Machine-learning estimates, not calculations

| Formula | Theory | Remark | Work of separation [J/m²] |
|---|---|---|---|
| P63/mmc Ru(0001) on Cmcm Al2TiO5(010) | estimated r²SCAN+rVV10 | this method failed a lab check: work of separation | 1.3 |
| L12 Ni3Si(110)/tetragonal V8N(100) | estimated r²SCAN+rVV10 | - | 5.53 |